A fitted model's guesses

According to ML-r²SCAN, Hf<sub>2</sub>TlCoF<sub>14</sub> [P-62m, #189] (at 300 K) has an isotopically pure lattice thermal conductivity of 1.68 W/m·K. At the ML-r²SCAN level, the (010) surface of Th3Ba2S [Pm] shows a work function of 2.50 eV. According to an ML model of the study of adsorption in HSE06 (starting from r2SCAN's structures), the (100) surface of EuGdAuTe3 [P21/m] has a DFT-HSE06 adsorption energy of atomic hydrogen of 0.46 eV. According to ML-r²SCAN, Ge<sub>64</sub>O [P-43m, #215] has a shear modulus G of 47.3 GPa.